Rough figures, taken from calculations and perturbed at random

{"formula": "o-HfO₂", "sg": "Pca2₁", "case": "defect pair of the O vacancy and a Zr atom occupying a Hf lattice site", "xc": "approximate HSE06", "transition level ε(2+/+) measured from the VBM [eV]": 3.56}